crystal & space group & case & theory & ionization energy [eV] \\
\hline
LiSn$_{2}$Br$_{5}$ (101) & I4/mcm & from the bulk band edges & ML-r2SCAN+rVV10 & 6.60 \\
GeTa$_{2}$O$_{7}$ (001) & C2 & from the bulk band edges & ML-r²SCAN & 8.75 \\
Ag2CoSiS4 & Pnma & (110) surface, from the bulk band edges & ML-r²SCAN & 5.96 \\
Cd3Te2S & Cc & (010) surface, from the bulk band edges & ML-r2SCAN+rVV10 & 5.69 \\
Sn$_{8}$Si$_{4}$TeSe$_{5}$S$_{10}$ ($\bar{2}$43) & P1 & from the bulk band edges & ML-r²SCAN & 5.60 \\
Sr$_{2}$(O$_{2}$)F$_{2}$ (001) & C2/m & from the bulk band edges & ML-HSE & 5.84 \\
KNaInBSe$_{6}$ (100) & Aem2 & from the bulk band edges & ML-HSE & 5.36 \\
GeI (21$\bar{3}$0) & P6$_{3}$mc & from the bulk band edges & ML-HSE & 5.04 \\
NaNbO$_{2}$F$_{2}$ (100) & P2$_{1}$/c & from the bulk band edges & ML-r²SCAN & 6.99 \\
RuGe3O8 & Immm & (001) surface, from the bulk band edges & ML-r²SCAN & 7.04 \\
Na$_{2}$UW$_{2}$O$_{10}$ (010) & P$\bar{1}$ & from the bulk band edges & ML-r²SCAN & 6.98 \\
AgZn$_{2}$GaSe$_{4}$ (001) & I$\bar{4}$2m & from the bulk band edges & ML-HSE & 5.84 \\
Zn$_{3}$Rh$_{2}$O$_{6}$ (001) & P2$_{1}$/m & from the bulk band edges & ML-HSE & 5.98 \\
K$_{3}$Mg$_{3}$SbAs$_{2}$ (001) & Cmme & from the bulk band edges & ML-HSE & 2.37 \\
KV$_{5}$S$_{8}$ (110) & Cm & from the bulk band edges & ML-r²SCAN & 4.51 \\
Pd$_{2}$OF$_{2}$ (107) & I4$_{1}$/amd & from the bulk band edges & ML-r2SCAN+rVV10 & 6.31 \\
Ca$_{2}$HfO$_{4}$ (001) & P2$_{1}$/c & from the bulk band edges & ML-r²SCAN & 5.04 \\
ordered Cd$_{0.2}$Zn$_{0.8}$Te (112) & I$\bar{4}$m2 & from the bulk band edges & ML-HSE & 5.61 \\
Y2Ta3BiO12 & Pm & (101) surface, from the bulk band edges & ML-r²SCAN & 6.92 \\
Ag16B15NO32 & P1 & (1-21) surface, from the bulk band edges & ML-r²SCAN & 5.76 \\
In2Ga4Ge3Se12 & C222 & (011) surface, from the bulk band edges & ML-r²SCAN & 5.63 \\
Li$_{2}$BeCl$_{4}$ (3$\bar{2}$$\bar{1}$2) & R$\bar{3}$ & from the bulk band edges & ML-HSE & 8.86 \\
indium orthovanadate (InVO$_{4}$) & I$\bar{4}$ & (110) surface plane, from the bulk band edges & ML-r2SCAN+rVV10 & 8.91 \\
Rb$_{2}$NaLiI$_{4}$ (110) & Ima2 & from the bulk band edges & ML-r2SCAN+rVV10 & 5.82 \\